Estimates, from a fitted model

Columns: ML-estimated Debye temperature θ_D [kelvins]; ML-estimated energy of formation [eV/atom]
ScRuB = 474 -0.75
Co3Os2 = 441 0.07
BaMgCu2Se4 = 225 -1.02
V0.96Nb0.04Sb2 = 263 -0.18
GdO2C [R-3m, #166] = 335 -2.55
YW6 = 316 0.07
LaCoAl4Si2 [P4/mmm, #123] = 472 -0.53
Sr0.95Ba0.05Fe2As2 = 266 -0.62
MnTa3S6 = 286 -1.21
LiNiPS4 = 300 -0.70
Nb0.8CoHg0.75Sb0.25 = 259 -0.15
TlNiAsSe4 = 167 -0.26
Sn(MnP)6 = 483 -0.45
Zr0.96La0.04 = 259 -0.06
GdAl2Co = 342 -0.52
LaTlNi4 [P6/mmm, #191] = 265 -0.30